{"formula": "Sr3AmAg2Pd7", "sg": "R-3m", "xc": "ML-r²SCAN", "universal elastic anisotropy (AU)": 0.29}
{"formula": "ZnAg2SiTeSe3", "sg": "Cm, no. 8", "case": "temperature: 300 K", "xc": "ML-r²SCAN", "κ_lat (grain size 100 nm) [W/m·K]": 0.52}
{"formula": "In0.375Ga0.625As/ZnS0.125Se0.875 on InP(001)", "xc": "ML-HSE06 with spin–orbit coupling", "estimated energy gap of In0.375Ga0.625As [eV]": 0.62}
{"formula": "Cd3C2O6", "sg": "P-1, no. 2", "case": "(100)-oriented surface", "xc": "ML-r²SCAN", "occupied surface-state energy relative to the VBM [eV]": 0.184}
{"formula": "K9P2PtS12", "sg": "Pnma", "xc": "ML-r2SCAN+rVV10", "C44 [GPa]": 9.8}
{"formula": "C6H6NNaO3Si", "sg": "P21/c", "xc": "ML-r2SCAN+rVV10", "electron m* (∥ c) [m_e]": 5.7}
{"formula": "NbTbO4", "sg": "P2/c, no. 13", "case": "point defect Nb_Tb", "xc": "ML-r2SCAN with HSE06 band edges", "remark": "further charges may be stable; 4f levels left out", "donor ionization energy (0/+) [eV]": 1.17}
{"formula": "Y6SeO12", "sg": "P-3m1, no. 164", "xc": "ML-r²SCAN", "Fröhlich polaron constant α of conduction electrons": 2.67}